Formula  Symmetry  Case  Method  Remark  Result
Au  -  isolated Ge solute atom  ML-DFT (r2SCAN)  -  solution energy relative to the elemental solute 0.65 eV
P63/mmc Co(0001) on Fm-3m LiBr(100)  -  -  ML-r2SCAN+rVV10  this method failed a lab check  work of separation 0.50 J m-2
Cd2GeSe4  Pnma  (121) surface  ML-DFT (r2SCAN)  -  ionization potential 5.90 eV
a-Al₀.₆₁Ba₀.₂₄B₀.₁₅O₁.₁₆N₀.₁₄  -  -  ML-DFT (r2SCAN)  a learned potential made the glass  DC dielectric constant 9.6
bcc Cr  -  isolated Si solute atom  ML-DFT (r2SCAN)  -  solution energy relative to the elemental solute -0.51 eV
a-Al₂O₃-HfO₂-Ta₂O₅ (44.7 mol% Al₂O₃ and 6.8 mol% Ta₂O₅, balance HfO₂)  -  -  ML-DFT (r2SCAN)  a learned potential made the glass  DC dielectric constant 13.0
Fm-3m Pt(110) on P63/mmc WSe2(0001)  -  -  ML-r2SCAN+rVV10  this method failed a lab check  work of separation 1.25 J m-2
In₃Au₁₁  No. 12  (112̄) facet  ML-DFT (r2SCAN)  -  electron work function 4.72 eV
BaLaInO4  P212121  -  ML-r2SCAN, quasi-harmonic to first order  -  r2SCAN-calculated average linear thermal expansivity at room temperature 10.5 10⁻⁶/K
hexagonal Ti₂AlN(0001)/cubic K₃OI(110) interface  -  -  ML-r2SCAN+rVV10 with HSE06 band edges  this method failed a lab check  Schottky barrier height for electrons 1.97 eV
MgSi₂Se₅  No. 119  (100) facet, from the bulk band edges  ML-DFT (r2SCAN)  -  ionization potential 5.83 eV
a-La₂O₃-Al₂O₃-Ta₂O₅-SiO₂ (26.3 mol% Al₂O₃, 24.6 mol% SiO₂ and 14 mol% Ta₂O₅, balance La₂O₃)  -  -  ML-DFT (r2SCAN)  a learned potential made the glass  formation energy E_f -3.36 eV/atom
a-In₂O₃-La₂O₃-ZrO₂ (31.1 mol% La₂O₃ and 11.3 mol% ZrO₂, balance In₂O₃)  -  -  ML-r2SCAN+rVV10  a learned potential made the glass  ΔE_f -2.55 eV/atom
CaZn₂P₂  No. 164  Zn on the Ca site, at the allowed chemical potentials that minimize its formation energy  ML-r2SCAN with HSE06 band edges  further charges may be stable  formation energy with the Fermi level at midgap 0.94 eV
GeSbSe  No. 52  -  ML-r2SCAN+rVV10  -  average linear thermal expansivity at room temperature 11.0 10⁻⁶/K
Pm-3m ScAl3(110) on Pnma Sn3B(110)  -  -  ML-r2SCAN+rVV10  this method failed a lab check  work of separation 1.85 J m-2